Estimated by a model fitted to DFT

We ran surrogate HSE06 on a pair made of F at the O position and a Ni interstitial defect in baddeleyite-type HfO2 and found that its binding energy Eb (F(O)^• + Ni(i)′′ -> (F(O)-Ni(i))′, positive if bound) is 1.02 eV.